crystal	method	interfacial dipole shift [eV]
sodium chloride (110) (Fm-3m)/cadmium oxide (100) (Fm-3m) interface	ML-r2SCAN+rVV10	-0.03
Ca<sub>3</sub>GeO (121) (Imma)/aluminum phosphide (110) (F-43m) interface	ML-r2SCAN+rVV10	-2.30
HfW<sub>2</sub> (110) (Fd-3m)/zinc telluride (100) (F-43m) interface	ML-r2SCAN+rVV10	-0.77
P-6c2 BaTiSi3O9(11-20) on Pm-3m BaSnO3(110)	ML-r2SCAN+rVV10	1.03
tantalum nitride (10-10) (P-62m)/copper antimony disulfide (001) (Pnma) interface	ML-r2SCAN+rVV10	-0.83
Zr<sub>2</sub>InN (10-10) (P6<sub>3</sub>/mmc)/titanium dioxide (110) (P4<sub>2</sub>/mnm) interface	ML-r2SCAN+rVV10	-1.26
niobium digermanide (10-10) (P6<sub>2</sub>22)/silver oxide (110) (Pn-3m) interface	ML-r2SCAN+rVV10	-0.61
Fm-3m TaC(100) on P63/mmc MoSe2(0001)	ML-r2SCAN+rVV10	-0.55
SrZnF<sub>4</sub> (101) (I4<sub>1</sub>/a)/copper gallium oxide (01-12) (R-3m) interface	ML-r2SCAN+rVV10	-0.59
lutetium (10-10) (P6<sub>3</sub>/mmc)/indium phosphide (100) (F-43m) interface	ML-r2SCAN+rVV10	-1.36
magnesium germanide (111) (Fm-3m)/calcium dialuminate (100) (C2/c) interface	ML-r2SCAN+rVV10	1.10
magnesium oxide (100) (Fm-3m)/SnF<sub>3</sub> (100) (Fm-3m) interface	ML-r2SCAN+rVV10	-1.54
Fm-3m YSb(100) on C2/c Ta2O5(100), fit 2	ML-r2SCAN+rVV10	-0.33
CuAl (10-1) (C2/m)/Ba<sub>3</sub>TiS<sub>5</sub> (001) (I4/mcm) interface	ML-r2SCAN+rVV10	1.18
tungsten diselenide (0001) (P6<sub>3</sub>/mmc)/zinc selenide (110) (F-43m) interface	ML-r2SCAN+rVV10	0.01
gallium selenide (0001) (P-6m2)/zinc metatitanate (0001) (R-3) interface	ML-r2SCAN+rVV10	-0.60
rubidium fluoride (100) (Fm-3m)/LiC (011) (Immm) interface, lattice match 2	ML-r2SCAN+rVV10	-1.40
gadolinium orthogallate (100) (Pnma)/calcium telluride (100) (Fm-3m) interface	ML-r2SCAN+rVV10	-0.21
P21/c Ca3WO6(10-1) on I-4 ZnIn2Se4(100)	ML-r2SCAN+rVV10	-1.20
rhenium (10-10) (P6<sub>3</sub>/mmc)/lanthanum oxide (01-11) (P-3m1) interface	ML-r2SCAN+rVV10	2.35
silicon ditelluride (0001) (P-3m1)/BaAgSb (10-10) (P6<sub>3</sub>/mmc) interface	ML-r2SCAN+rVV10	1.22
iron monosilicide (110) (P2<sub>1</sub>3)/Cu<sub>2</sub>CdSiTe<sub>4</sub> (001) (I-42m) interface	ML-r2SCAN+rVV10	0.82
C2/m In2Ge2O7(010) on R-3c AlF3(11-20)	ML-r2SCAN+rVV10	-2.72
zirconium silicon selenide (001) (P4/nmm)/silver metagermanate (001) (P2<sub>1</sub>2<sub>1</sub>2<sub>1</sub>) interface	ML-r2SCAN+rVV10	-0.59